A fitted model's guesses for possibly hypothetical materials (not first-principles results):

When LaCe2UO8 [Pmmm] is calculated with ML-r2SCAN+U, the mean electron effective mass is 9.0 m_e.

We ran ML-HSE06 + SOC on Al0.8125Ga0.1875As0.75P0.25/AlP, strained to In0.125Al0.875P (001) (remark: this method failed a lab check) and found that its hole barrier from the first layer into the second is 0.59 eV.

When the KTaO3(110)/ZrCoBi(110) interface is calculated with ML-r2SCAN+rVV10 (remark: this method failed a lab check), the work of separation is 1.81 J/m².

When crystalline TaC deposited on HfSiO4 is calculated with ML-r²SCAN (remark: a learned potential made the glass; this method failed a lab check), the effective work function is 4.24 eV.

When amorphous Sb41Te25Se34 is calculated with ML-r2SCAN+rVV10 (remark: a learned potential made the glass), the Young's modulus is 20.1 GPa.

We ran ML-r2SCAN+rVV10 with HSE06 band edges on a film of ZnSiO3(010) on Si(111), lattice match 2 and found that its valence offset (film less substrate) is -3.61 eV.

We ran ML-r2SCAN+rVV10 on SrYAgTe3 [Pnma] and found that its mean electron effective mass is 0.60 m_e.

We ran an ML model of a dielectric-dependent hybrid + SOC on LaLuO3/BaSnO3, strained to Sr0.5Pb0.5Zr0.25Hf0.75O3 (001) (remark: this method failed a lab check) and found that its electron barrier from the first layer into the second is -4.04 eV.

When Hf(0001) deposited on BP(110) is calculated with ML-r2SCAN+rVV10 with HSE06 band edges, the electron barrier is 1.21 eV.

We ran ML-r²SCAN on the (151) surface plane of Mg2AlGaRh4 [Cmmm] and found that its surface energy is 1.93 J/m2.

We ran ML-r2SCANh on Ba3Ti2O7 [I4/mmm] (remark: without LO-TO splitting) and found that its highest zone-center phonon frequency is 612 cm-1.

When the Ru(11-20)/ML WSe2 contact is calculated with ML-r2SCAN+rVV10, the unrelaxed work of separation is 1.42 J/m².

When glassy aluminum zirconium tantalum oxide (Al0.58Zr0.32Ta0.1O1.76) is calculated with ML-r2SCAN with HSE06's shift (remark: a learned potential made the glass; this method failed a lab check), the predicted Tauc gap is 5.19 eV.

When In(101) deposited on CaWO4(001) is calculated with ML-r2SCAN+rVV10 with HSE06 band edges, the electron barrier is 0.92 eV.

We ran ML-r²SCAN on glassy lanthanum silicon scandium tantalum oxide (La0.42Si0.35Sc0.16Ta0.07O1.745) (remark: a learned potential made the glass) and found that its formation energy is -3.43 eV/atom.

We ran ML-r²SCAN on SrNi5Si3 [Pnma] and found that its bulk modulus is 141 GPa.